rhombohedral MnFeMo₃W₃O₁₂ in R3m, no. 160 by ML-PBEsol+U (remark: without LO-TO splitting) -> highest-frequency Γ mode without LO–TO splitting 733 cm^-1
Nb(110) on a LiNbO₃(112̄0) substrate by ML-r2SCAN+rVV10 with HSE06 band edges (remark: this method failed a lab check) -> φBn 0.71 eV
junction between AlAs and GaAs₀.₈₁₂₅P₀.₁₂₅Sb₀.₀₆₂₅, strained to InP (110) by ML-HSE06 + spin-orbit coupling (remark: this method failed a lab check) -> valence band offset ΔEv (positive if lower in GaAs₀.₈₁₂₅P₀.₁₂₅Sb₀.₀₆₂₅) -0.60 eV
Ba3MgUS6 in R-3c by ML-r2SCAN+rVV10 (remark: without LO-TO splitting) -> highest-frequency Γ mode without LO–TO splitting 338 cm^-1
Li2CoAlO4 in C2/m, (001) surface, from the bulk band edges by ML-HSE06 -> ionization energy 3.96 eV
orthorhombic ZnGa₂SiP₄(210) slab in Pmn2₁, no. 31 by an ML model of the study of adsorption in HSE06 (starting from r2SCAN's structures) -> E_ads(N) from HSE06 0.91 eV
tetragonal CaAg₂O₂ in I4₁/amd, no. 141 by ML-r2SCAN, without spin-orbit coupling, over all directions -> CBM effective mass 0.57 m0
monoclinic KLiMn₂H₆C₆O₁₂ in Pc, no. 7 by ML-r2SCAN+U and HSE06 -> εs 5.55
rhombohedral IrNiGa₃(101̄7) slab in R3̄, no. 148 by ML-r2SCAN -> vacuum work function 4.58 eV
In0.4375Al0.5625As0.25P0.75/GaAs0.9375P0.0625 on GaP(001) by ML-HSE06 + spin-orbit coupling (remark: this method failed a lab check) -> valence band offset ΔEv (positive if lower in GaAs₀.₉₃₇₅P₀.₀₆₂₅) -0.61 eV
Al0.1875Ga0.8125N/Mg0.25Cd0.25Zn0.5O on Al0.1875Ga0.8125N(10−10) by ML-HSE06 + spin-orbit coupling (remark: this method failed a lab check) -> conduction band offset ΔEc (positive if lower in Al₀.₁₈₇₅Ga₀.₈₁₂₅N) -0.80 eV
amorphous Ni86Mo9Ta5 by ML-r2SCAN (remark: a learned potential made the glass; the modulus is about 15% above a fully relaxed glass's) -> tensile modulus 137 GPa
orthorhombic LaPt₂In₃ in Cmmm, no. 65 by ML-r2SCAN -> ħω_p 4.90 eV
amorphous Al77Hf23 oxynitride with 20% N by ML-r2SCAN with HSE06's shift (remark: a learned potential made the glass; this method failed a lab check) -> predicted Tauc gap 4.64 eV
rhombohedral Ca₃MgSiNiAu₄ in R3m, no. 160 by ML-r2SCAN -> heat of formation -0.64 eV atom⁻¹
Cs₂ZrCl₆(100) on BaCu₂O₂(001) by ML-r2SCAN+rVV10 (remark: this method failed a lab check) -> work per unit area to separate the interface into two free surfaces 0.39 J/m²